Estimates for ideal, clean interfaces

Calculations on P213 CoSi(110) on R-3c NdAlO3(10-14) with surrogate r2SCAN+rVV10 (remark: this method failed a lab check: work of separation) yield an interface separation energy of 1.3 J/m2.
Calculations on SrPd5(0001)/Mo2B(211) with surrogate r2SCAN+rVV10 yield an interface separation energy of 4.3 J/m2.
Calculations on ErMg(110)/CdTe(110) with surrogate r2SCAN+rVV10 (remark: this method failed a lab check: work of separation) yield an interface separation energy of 1.6 J/m2.
With surrogate r2SCAN+rVV10, we obtain for AcCl3(10-10)/RbYS2(11-20) an interface separation energy of 0.5 J/m2.
With surrogate r2SCAN+rVV10, we obtain for TiTc(111)/TmTl(110) an interface separation energy of 3.1 J/m2.
Calculations on Bi(01-12)/Te2SO7(110) with surrogate r2SCAN+rVV10 (remark: this method failed a lab check: work of separation) yield an interface separation energy of 0.3 J/m2.
Calculations on hexagonal YSi2(10-10)/YPt3(100) with surrogate r2SCAN+rVV10 yield an interface separation energy of 5.3 J/m2.
With surrogate r2SCAN+rVV10, we obtain for PrMg2(110)/NaBr(100) (remark: this method failed a lab check: work of separation) an interface separation energy of 0.4 J/m2.
Calculations on Hf3Al3C5(0001)/Nb5Si3(101) with surrogate r2SCAN+rVV10 yield an interface separation energy of 3 J/m2.
With surrogate r2SCAN+rVV10, we obtain for the Pd(111)/CaMoO4(001) (scheelite type) interface (remark: this method failed a lab check: a work of adhesion's change between two substrates) a work of interfacial separation per unit area of 0.8 J/m2.
Calculations on Th(100)/BaTiF6(11-20) with surrogate r2SCAN+rVV10 (remark: this method failed a lab check: work of separation) yield an interface separation energy of 1 J/m2.
Calculations on TaP(101)/Mo3Si(111) with surrogate r2SCAN+rVV10 yield an interface separation energy of 4 J/m2.
Calculations on cubic CuI(110)/BaTe(100) with surrogate r2SCAN+rVV10 yield an interface separation energy of 0.3 J/m2.
Calculations on Si(111)/ZnTiO3(0001) with surrogate r2SCAN+rVV10 yield an interface separation energy of 1.4 J/m2.
Calculations on PtS2(0001)/Cs2HgO2(001) with surrogate r2SCAN+rVV10 yield an interface separation energy of 0.3 J/m2.
Calculations on YZn(110)/hexagonal MoTe2(0001) with surrogate r2SCAN+rVV10 (remark: this method failed a lab check: work of separation) yield an interface separation energy of 1 J/m2.